Neural-network predictions.

At the ML-r2SCAN+rVV10 level, amorphous Sb49Si36B15 oxide (remark: a learned potential made the glass) shows a density of 4.02 g/cm³. At the ML-r2SCAN+rVV10 level, amorphous Hf₂₇La₄.₅Bi₃.₁O₆₅.₄ (remark: a learned potential made the glass) shows a formation energy of -3.57 eV/atom.